compound; space group; system; method; remark; result
O₃ZnZr; R3c, No. 161; point defect Co_Zr; an ML model of the study of a defect (r²SCAN, against HSE06's band edges, with one trapped carrier's self-interaction removed); further charges may be stable; ΔH_f of the defect at E_F = E_VBM + E_g/2 in its most favorable growth limit 0.72 eV
Ba₄O₁₀Ti₃; Fmm2, No. 42; -; ML-r²SCAN; without LO-TO splitting; top zone-centre optical mode 676 cm^-1
As₂CaHK₃O₈; P1̄, No. 2; point defect Asᵢ; ML-HSE06; further charges may be stable; (+1/0) defect level above the top of the valence band 4.05 eV
Cu3InTe4; P3m1; -; ML-r²SCAN; -; Drude plasma energy ħΩ_p 2.95 eV
AgBr₇Mg₄PbS₂; Cmcm, No. 63; -; ML-HSE06; -; electronic dielectric constant 4.41
TaC(100) (Fm3̄m) contact on YScO₃(110) (Pnma); -; -; ML-r²SCAN+rVV10 with HSE06 band edges; this method failed a lab check; n-type Schottky barrier height 2.55 eV
Ga₅Mg₄Sn; P4/mmm, No. 123; (110) slab; an ML model of the study of adsorption in HSE06 (starting from r²SCAN's structures); -; hydrogen adsorption energy calculated with the HSE06 hybrid functional 0.02 eV
C₁₈H₁₄Te₂S₂; P1̄, No. 2; -; ML-r²SCAN+rVV10; -; hole effective mass m_p* 3.4 m₀
NaS₄SiSr₄; P1̄, No. 2; -; ML-r²SCAN+rVV10; -; incompressibility 43.9 GPa
CuHfIr₂; P4/mmm, No. 123; -; ML-r²SCAN; -; resistivity ρ at 300 K 15.7 micro-ohm cm
CoCrH₂O₄; P3̄m1, No. 164; (0001) slab; ML-r²SCAN; -; IP 2.84 eV
tantalum containing dissolved chlorine at 850 kelvin; -; -; ML-r²SCAN; -; free energy change per solute atom on segregation from the bulk to grain boundaries -1.90 eV
amorphous indium-antimony-tellurium (7 at.% In, 17 at.% Sb and 76 at.% Te); -; -; ML-r²SCAN+rVV10; a learned potential made the glass; mass per unit volume 5.85 g cm⁻³
MoO₂(100) (P4₂/mnm) contact on AlAs(110) (F4̄3m); -; -; ML-r²SCAN+rVV10 with HSE06 band edges; this method failed a lab check; n-type Schottky barrier height 1.26 eV
amorphous lead-germanium-sulfur (31 at.% Pb, 12 at.% Ge and 57 at.% S); -; -; ML-r²SCAN+rVV10; a learned potential made the glass; mass per unit volume 5.28 g cm⁻³
Ca₇CrHf₁₁Pd₇; C2/m, No. 12; -; ML-r²SCAN; -; Drude plasma energy ħΩ_p 1.98 eV
a-La₀.₆Si₀.₄O₁.₇ on top of ML MoS₂; -; -; ML-r²SCAN with hybrid band edges; "a learned potential made the glass; this method failed a lab check"; electron barrier from MoS₂ into La₀.₆Si₀.₄O₁.₇ 3.60 eV
Al₂As₃In; Cc, No. 9; point defect Si_Al; ML-HSE06; further charges may be stable; (+1/0) defect level above the top of the valence band 1.99 eV
Br₂O₅Sr₃W; P2₁, No. 4; -; ML-r²SCAN; -; hole effective mass m_p* 6.4 m₀
Cl₄CoS; Pnma, No. 62; (110) slab, from the bulk band edges; ML-r²SCAN+U; -; IP 7.48 eV
Cs2Sr2PuO6; C2/m; (001) surface, from the bulk band edges; ML-r²SCAN+rVV10; -; IP 2.08 eV
BaCa7Ni4; I4/mcm; -; ML-r²SCAN; -; incompressibility 27.5 GPa
Cr₃O₁₄P₄; C2/c, No. 15; -; ML-r²SCAN; -; heat of formation -2.34 eV atom⁻¹
CaO₃Zn₂; Pnma, No. 62; -; ML-HSE06; -; static relative permittivity 10.1